However they are worded, all statements below give machine-learned estimates of the named method's results, not calculations or measurements. Some random noise has been added.

At the estimated r2SCAN+rVV10 level, the work of separation (relaxed separated slabs minus the joined interface, per unit area, with the impurity on its preferred side) for Pt(111) bonded to ZrO2(210) (polar orthorhombic hafnia structure) with an amount of B equivalent to 1.00 ML in between (remark: this method failed a lab check: a work of adhesion's change between two substrates) is 2.3 J/m².
The short answer is that the estimated r2SCAN relaxed work of separation (cost per unit area of detaching the film, with the impurity on the more favourable face) for Au(111) bonded to Si-ended La2SiO5(010) (X1 oxyorthosilicate structure) with 0.76 ML of Cl in between (remark: not checked against measurements) is about 0.5 J/m2.
The estimated r2SCAN number for the interfacial dopant segregation energy of Sn at a site normally held by Ge where Bi meets Ge(111) (remark: an idealized interface) is about 0.0 eV.
In this work, the relaxed separation work (lower of the values for leaving the impurity on the film or on the substrate) for the interface between Nb(110) and Zr-ended CaZrO3(010) (orthorhombic perovskite structure) containing 0.81 ML of S (remark: this method failed a lab check: a work of adhesion's change between two substrates) at the estimated r2SCAN+rVV10 level is about 0.8 J/m².
The table lists the estimated HSE06 pair binding energy for the nearest-neighbour pair of the Hf interstitial and the Mn_i defect in bulk 2H-WS2 (remark: all defects neutral) as 0.9 eV.
